Estimates, from a fitted model

# ML-estimated band gap energy [eV]; ML-estimated thermal expansion coefficient [10⁻⁶/K]
tin calcium selenide Sn$_{0.64}$Ca$_{0.36}$Se: 1.07, 17.7
K2Mg3(GeTe4)2: 1.34, 21.8
Cu$_7$BeS$_5$I: 2.06, 14.3
As$_{0.2}$Bi$_{1.8}$Te$_3$: 0.19, 15.5
Si$_{0.05}$Ge$_{0.95}$C: 2.51, 3.5
Mn$_{0.4}$Hg$_{0.6}$Ga$_4$Sb$_4$Te: 0.65, 9.0
rubidium barium erbium sulfide RbBaErS$_3$: 3.64, 15.5
cesium europium barium sulfide CsEu$_{0.98}$Ba$_{0.02}$S$_2$: 2.01, 19.3
lanthanum lutetium selenide LaLuSe$_3$: 1.53, 12.4
barium aluminum cobalt oxide Ba$_6$Al$_4$Co$_{14}$O$_{33}$: 1.27, 9.8
cesium lanthanum cadmium sulfide CsLaCdS$_3$: 3.34, 17.7
LaTiO$_{2.28}$N$_{0.66}$: 2.25, 10.5
Co3Cu3Pd2Se2S8: 0.42, 10.1
strontium iridium sulfide Sr$_3$IrS$_6$: 1.31, 14.1
K3Nb2PSe11: 1.58, 27.6
GeO: 1.97, 15.5
RbTiC$_2$O$_4$F: 3.09, 17.6
Al$_{0.85}$Ga$_{0.15}$Sb$_{0.444}$As$_{0.556}$: 1.54, 4.8
Mg2ZnNiPd0.08O3.92: 3.81, 11.2
barium strontium vanadium sulfide Ba$_2$SrV$_2$S$_8$ (R$\bar{3}$, No. 148): 1.64, 15.1
lanthanum scandium mercury selenide La$_3$ScHgSe$_7$: 1.59, 12.4
Ca7Hf(BO3)6: 6.16, 9.2
Rb0.99Cs0.01CeSe2: 2.37, 15.9
lithium zinc cobalt oxide LiZnCoO$_3$: 2.06, 12.8